Surrogate-model predictions

ML-estimated DFT-HSE06 predicts that nitrogen replacing oxygen paired with lithium replacing hafnium in monoclinic HfO2 [P2_1/c] (remark: shallow levels aren't counted) has an acceptor ionization energy (0/−1) of 2.6 eV.